# Surrogate-model predictions for materials that may not exist (not calculations)

At the ML-DFT (r2SCAN) level, NaMgWN3 [C2/m] shows an effective hole mass of 1.61 m0.
According to ML-r2SCAN+rVV10, TlIBr [P4/mcc] has an effective hole mass of 1.14 m0.
According to ML-r2SCAN+rVV10, Ba4CeTh3P8 [R-3m] has an effective hole mass of 0.68 m0.
At the ML-DFT (r2SCAN) level, CsIOF4 [Pnma] shows an effective hole mass of 17.3 m0.
At the ML-DFT (r2SCAN) level, KCuCeS4 [P-1] shows an effective hole mass of 3.14 m0.
At the ML-DFT (r2SCAN) level, Ag2ZrS3 [P1] shows an effective hole mass of 0.94 m0.
According to ML-DFT (r2SCAN), Ge2Si5As5 [P2/m] has an effective hole mass of 0.55 m0.
At the ML-r2SCAN+rVV10 level, Fr2NaGdI6 [Fm-3m] shows an effective hole mass of 1.28 m0.
According to ML-r2SCAN+rVV10, K2SbCl5 [I4mm] has an effective hole mass of 2.14 m0.
At the ML-r2SCAN+rVV10 level, Ga2ThI6 [R-3] shows an effective hole mass of 1.15 m0.
At the ML-DFT (r2SCAN) level, Ac3Ga3Al2SnO14 [P321] shows an effective hole mass of 4.6 m0.
At the ML-DFT (r2SCAN) level, ZnSnAsP [R3m] shows an effective hole mass of 0.33 m0.